Predictions of a model fitted to DFT for materials that may not exist (not simulated directly):

Within ML-r²SCANh, orthorhombic BaHoAgTe3 [Cmcm, #63] (remark: 4f levels left out) is found to have a predicted band gap of 1.5 eV.
Within ML-r²SCAN+rVV10, Nb3SCl7 (2L) (remark: this method failed a lab check) is found to have a work of separation of 0.24 J/m².